Approximate values: calculated results with some random noise added.

In the case of the H-vacancy pair (H_i–V_B) in h-BN (No. 194), the transition level above valence band (-1/-2) from approximate r2SCAN is about 2.88 eV.
For a system consisting of F on O's site in cubic Sc2O3 (Ia-3), the approximate r2SCAN transition level above valence band (0/-1) is about 4.45 eV.
Within approximate HSE06, the transition level above valence band (+3/+1) for the vacancy-Y pair (V_O–Y_Sn) in romarchite (SnO) (remark: Y_Sn–v_O(+3) has rearranged away from the named sites; Y_Sn–v_O(+1) has rearranged away from the named sites) comes to 0.39 eV.
Based on approximate PBE0, the transition level above valence band (+2/-2) for the F-F pair (F_O–F_O) in HfZrO4 (No. 7, an ordered alloy) is estimated at about 5.4 eV.
In the approximate PBE0 description of the Zr-Si pair (Zr_Al–Si_Al) in alpha-Al2O3, the transition level above valence band (+2/0) is about 5.6 eV.
Using approximate r2SCAN, we find that the transition level above valence band (+1/0) for Nb on Hf's site next to Sn on Hf's site in monoclinic HfO2 (P21/c) is about 2.98 eV.
The approximate r2SCAN number for the transition level above valence band (-2/-3) of Sn on Hf's site next to W on Hf's site in monoclinic HfO2 (P21/c) is 4.96 eV.
The predicted transition level above valence band (+3/+1) for the Ti-C pair (Ti_Al–C_O) in alpha-Al2O3 (No. 167), using approximate PBE0, is about 2.42 eV.
According to approximate HSE06, the transition level above valence band (0/-1) for the vacancy-S pair (V_Ga–S_As) in GaAs equals about 0.08 eV.
Based on approximate HSE06, the transition level above valence band (0/-2) for the H-N pair (H_i–N_O) in hexagonal La2O3 (No. 164) is estimated at about 4.1 eV.
According to approximate PBE0, the transition level above valence band (-1/-4) for Hf vacancy in monoclinic HfO2 (P21/c) (remark: the host may rearrange around v_Hf(-1); v_Hf(-4) may not be converged) equals about 2.57 eV.
According to approximate r2SCAN, the transition level above valence band (+2/+1) for the Si-C pair (Si_Hf–C_O) in HfZrO4 (No. 7, an ordered alloy) equals 1.99 eV.
Estimated transition level above valence band (0/-2) for a zirconium–oxygen divacancy (V_Zr–V_O) in zircon (ZrSiO4) (approximate PBE0): about 2.9 eV.
